Crystal; Symmetry; System; Functional; Remark; Result
La2NiRh3Si4; P-4m2; -; ML-r2SCAN meta-GGA; -; estimated E_gap 0.00 eV
Mg0.125Cd0.125Zn0.75O/AlGaN (75% Al) (substrate: In0.25Al0.75N(0001)); -; -; ML-HSE06 with spin–orbit coupling; this method failed a lab check; conduction band offset (Al0.75Ga0.25N relative to Mg0.125Cd0.125Zn0.75O) 1.36 eV
AgTa0.5Nb0.5O3/SrZr0.75Hf0.25O3 (substrate: PbSnO3(001)); -; -; an ML model of a dielectric-dependent hybrid with spin–orbit coupling; this method failed a lab check; valence band offset (AgTa0.5Nb0.5O3 relative to SrZr0.75Hf0.25O3) 1.17 eV
Ca2Zr6O11N2; Cm; -; ML-HSE06 hybrid DFT; -; estimated E_gap 4.28 eV
ordered Ga0.75Al0.25Pt; R-3m; -; ML-r2SCAN meta-GGA; -; estimated E_gap 0.00 eV
K4TiPtO6; Cm; (010) surface; ML-r2SCAN+rVV10; -; VBM depth below vacuum 2.73 eV
KNaCoO3; C2/c; -; ML-r2SCAN meta-GGA; -; estimated E_gap 0.85 eV
Hf; P63/mmc; dilute Sb solute; ML-r2SCAN meta-GGA; -; dissolution energy from the elemental solute -0.86 eV